# A fitted model's guesses for possibly hypothetical materials

Task: estimate the ML-r2SCAN result for Cr8Co4NiIr3 [Cmmm].
Answer: shear modulus μ 103 GPa

Task: estimate the ML-r2SCAN+rVV10 with HSE06 band edges result for R-3c InBO3(10-11) on I4/mmm Ca4As2O(001).
Answer: valence band offset (film relative to the substrate) -3.65 eV

Q: What does ML-r2SCAN give for Dy16Ti33Si15Ge12 [Fmm2]?
A: The incompressibility is 109 GPa.

Task: estimate the ML-r2SCAN result for CeCoB4 (101) [Pbam].
Answer: work function φ 3.34 eV

Q: What does ML-r2SCAN+rVV10 give for a-Ge3TeS6 (remark: a learned potential made the glass)?
A: The E-modulus is 15.2 GPa.

Q: What does ML-r2SCAN give for Zn3Hg3Se2S4 [P1]?
A: The hole eff. mass is 0.76 mₑ.

Q: What does ML-HSE06+SOC give for the In0.375Al0.625As0.3125Sb0.6875/InAs heterojunction on InAs(110) (remark: this method failed a lab check)?
A: The valence band offset (first layer relative to the second layer) is 0.29 eV.

Task: estimate the ML-r2SCAN result for FePd2Al4 (103) [I4/mmm].
Answer: DFT-r2SCAN adsorption energy of atomic sulfur -2.04 eV

Task: estimate the ML-HSE06 result for AgFeO(SeO3) [Pnma].
Answer: electronic contribution to the dielectric constant 4.69

Q: What does ML-r2SCAN give for Ca2IrSn2 [C2/m]?
A: The incompressibility is 62 GPa.

Q: What does ML-r2SCAN+rVV10 with HSE06 band edges give for the trigonal NiTe2 (0001)/α-Zn2SiO4 (21-31) interface (remark: this method failed a lab check)?
A: The Schottky barrier Φn is 2.26 eV.

Q: What does ML-r2SCAN with HSE06's shift give for a-(Si0.93Ge0.07)O2 (remark: a learned potential made the glass; this method failed a lab check)?
A: The predicted Tauc gap is 6.80 eV.

Task: estimate the ML-r2SCAN+U result for NaCrTa2O7 [C2].
Answer: effective mass of electrons 1.54 mₑ

Q: What does ML-r2SCAN+rVV10 with HSE06 band edges give for hexagonal MoSe2 (0001) with a NaCl-type LiI (100) overlayer, fit 2?
A: The valence band offset (film relative to the substrate) is -0.88 eV.

Task: estimate the ML-r2SCAN+rVV10 result for Mn5Si3-type Y5Si3 (10-10) deposited on orthorhombic AuSn4 (010) (remark: this method failed a lab check).
Answer: work of separation 2.27 J/m^2

Q: What does ML-r2SCAN+rVV10 with HSE06 band edges give for Co (0001) deposited on ZnAl2O4 (001)?
A: The Schottky barrier Φn is 2.65 eV.